Estimated by a model fitted to DFT

formula; theory; remark; work of separation [J/m²]
cubic NiAl(111)/hexagonal ThIr₅(0001) junction; ML-estimated r²SCAN+rVV10; -; 5
I4/m Zr5Te4(100) on Fm-3m BaF2(111); ML-estimated r²SCAN+rVV10; this method failed a lab check: work of separation; 0.5
orthorhombic CuTe(001)/orthorhombic PdSi(101) junction; ML-estimated r²SCAN+rVV10; -; 0.76
orthorhombic CaAg(001)/cubic NdPt₂(110) junction; ML-estimated r²SCAN+rVV10; -; 2.38
Ca(111) deposited on Ta-terminated aluminium diboride-type TaB₂(0001); ML-estimated r²SCAN+rVV10; this method has passed no lab check, and failed one on pairs that react; 2.14
tetragonal ZrAl₃(101)/trigonal La₂O₃(011̄1) junction; ML-estimated r²SCAN+rVV10; this method failed a lab check: work of separation; 1.27
cubic V₃Ge(111)/cubic MgAg(100) junction; ML-estimated r²SCAN+rVV10; -; 2.57
orthorhombic V₆Si₅(110)/rhombohedral CuAlO₂(112̄0) junction; ML-estimated r²SCAN+rVV10; this method failed a lab check: work of separation; 1.3
tetragonal MoB(001)/cubic YZn(100) junction; ML-estimated r²SCAN+rVV10; -; 3.46
P4/nmm LaSF(001) on I4mm BaSrTi2O6(110) [perovskite (100)]; ML-estimated r²SCAN+rVV10; -; 0.95
cubic Pd₃Sn(100)/cubic ScPt₃(111) junction; ML-estimated r²SCAN+rVV10; -; 3.47
cubic V(110)/cubic Cu₃VS₄(110) junction; ML-estimated r²SCAN+rVV10; this method failed a lab check: work of separation; 3.26
cubic Pd₁₃Te₃(111)/trigonal Ta₂N(0001) junction; ML-estimated r²SCAN+rVV10; -; 4.52
W(110) (Im3̄m)/rhombohedral InF₃(101̄4) junction; ML-estimated r²SCAN+rVV10; this method failed a lab check: work of separation; 2.04
I41/amd NbBO4(100) on I-42d ZnCN2(110); ML-estimated r²SCAN+rVV10; -; 0.69
cubic LaB₆(111)/rhombohedral Ti₅Al₂C₃(0001) junction; ML-estimated r²SCAN+rVV10; -; 3.56